TlBa2P3O10 (space group P1) by ML-HSE => predicted energy gap 5.71 eV
CaIO4 (space group Pc) by ML-HSE => predicted energy gap 3.48 eV
Rb2PtO2 (space group P-3m1) by ML-G0W0 with spin-orbit coupling => predicted energy gap 3.56 eV
BiGa2Si4SbTe12 (space group P1) by ML-HSE => predicted energy gap 1.44 eV
Ti4SbP3O2 (space group P-1) by ML-HSE => predicted energy gap 0.00 eV
PtCd21S22 (space group P-1) by ML-HSE => predicted energy gap 1.21 eV
Mg2HfSnS6O24 (space group R3) by ML-DD-r²SCANH with spin-orbit coupling => predicted energy gap 8.19 eV
C4H14N2O6P2Zn2 (space group P21/c) by ML-HSE => predicted energy gap 6.59 eV
CoAg2SrCl6 (space group R-3) by ML-HSE => predicted energy gap 4.02 eV
ordered Al0.25Ga0.75Cu2BTe3Se (space group P1) by ML-HSE => predicted energy gap 1.61 eV
RaMg2As2O8 (space group R-3) by ML-HSE => predicted energy gap 5.63 eV
BaBiSe2F (space group P4/nmm) by ML-HSE => predicted energy gap 0.99 eV
Mg2CuSe6 (space group Pnnm) by ML-HSE => predicted energy gap 0.04 eV
HoY3Fe4Ge8O28 (space group P1) by ML-HSE (remark: 4f levels left out) => predicted energy gap 4.16 eV
C6H15ClN2S (space group P-1) by ML-HSE => predicted energy gap 4.88 eV
Cd2Zn2CeLi16S14 (space group F-43m) by ML-HSE => predicted energy gap 2.27 eV
MoY6La6N14 (space group P1) by ML-G0W0 with spin-orbit coupling => predicted energy gap 1.42 eV
CaMn2F6 (space group C2/m) by ML-HSE => predicted energy gap 5.04 eV
Ba8Sb4H2O (space group I4/mmm) by ML-GW (G0W0 from r²SCAN) => predicted energy gap 1.49 eV
GaIrFeMo (space group F-43m) by ML-HSE => predicted energy gap 0.00 eV
PbCaBaWO6 (space group F-43m) by ML-HSE => predicted energy gap 3.41 eV
SnMgCuAgSe4 (space group I-4) by ML-HSE => predicted energy gap 1.07 eV
InCdMgSi2N5 (space group P1) by ML-HSE => predicted energy gap 3.00 eV
ZnBe2Ta3N7 (space group P1) by ML-HSE => predicted energy gap 2.56 eV